Rough figures, taken from calculations and perturbed at random.

For a system consisting of the (Al_Zr + Ge_Zr) complex in monoclinic zirconia (P21/c), the approximate DFT-HSE06 pair binding energy for neutral defects (positive if bound) is 0.3 eV.
Applied to the (C_O + Sn_Hf) complex in baddeleyite-type hafnium oxide, approximate DFT-HSE06 gives the pair binding energy for neutral defects (positive if bound) as about 0.91 eV.
According to approximate r²SCAN+rVV10 with HSE06 band edges, the CBO (BiTeBr relative to PbI2) for monolayer BiTeBr stacked on monolayer PbI2 equals about -0.87 eV.
Our approximate DFT-r2SCAN estimate of the pair binding energy for Si_Hf^0 + H_i^-1 → (Si_Hf-H_i)^-1 (positive if bound) for Si on Hf's site next to interstitial H in HfSiO4 (I41/amd) is about 2.46 eV.
Approximate DFT-r2SCAN predicts the (-2/-4) CTL above the VBM for the (v_Sc + H_i) complex in cubic scandium oxide (Ia-3) to be about 3.87 eV.
Turning to a ThS2(001)/Sb2Te2Se(0001) junction, the approximate r²SCAN+rVV10 with HSE06 band edges CBO (ThS2 relative to Sb2Te2Se) amounts to about 0.71 eV.
Approximate DFT-HSE06 predicts the migration barrier for 3D diffusion for interstitial silicon (Si_i) diffusion in GaP (gallium phosphide) (2+ charge state) to be about 0.66 eV.
Note that the approximate DFT-HSE06 pair binding energy for neutral defects (positive if bound) for the (Zn_Al + Zn_Al) complex in alpha-alumina (R-3c) is about 0.35 eV.
Note that the approximate DFT-HSE06 pair binding energy for neutral defects (positive if bound) for the (C_O + Cl_O) complex in monoclinic zirconia (P21/c) (remark: a level of C_O–Cl_O may be missing) is about 2.23 eV.
Next is a TeO2(110)/YOF(0001) junction, where approximate r²SCAN+rVV10 with HSE06 band edges puts the VBO (TeO2 relative to YOF) at about 0.54 eV.
The predicted CBO (Si0.5Ge0.375Sn0.125 relative to Ge0.90625Sn0.09375) for the junction between Sn0.09375Ge0.90625 and Si0.5Ge0.375Sn0.125 (substrate: Ge(001)), using approximate HSE06 + spin-orbit coupling, is 0.12 eV.
The segregation free energy at grain boundaries (ΔF_seg) that approximate DFT-r2SCAN assigns to nitrogen in platinum at 800 K is -0.04 eV.
As for vacancy-mediated vanadium diffusion on the molybdenum sublattice in Mo (molybdenum), the highest transition-state energy among solute hops with approximate DFT-r2SCAN comes out at 1.64 eV.
Going by approximate r²SCAN+rVV10 with HSE06 band edges, the VBO (Mo0.5W0.5Te2 relative to WTe2) for WTe2 on Mo0.5W0.5Te2 (remark: this method failed a lab check: barrier for holes) should be about -0.4 eV.
Approximate DFT-r2SCAN predicts the E_f^vac for v_Pt-mediated Cr_Pt diffusion in Pt (platinum) (remark: In r2SCAN the guest polarises the host, so that the supercell has 14 Bohr magnetons at the lowest form, and 8 at the saddle) to be 0.64 eV.
Using approximate r²SCAN+rVV10 with HSE06 band edges, we find that the VBO (ZrS3 relative to GaTe) for monolayer GaTe stacked on monolayer ZrS3 (remark: this method failed a lab check: barrier for holes) is about -0.9 eV.
Entry for the (La_Hf + Sn_Hf) complex in baddeleyite-type hafnium oxide (remark: the host may rearrange around La_Hf–Sn_Hf(+1)): approximate PBE0 (+2/+1) CTL above the VBM = 0.34 eV.
For the (C_O + Sr_Hf) complex in HfO2 (hafnium oxide) (Pca21), we find the approximate DFT-r2SCAN (-2/-3) CTL above the VBM to be 2.8 eV.
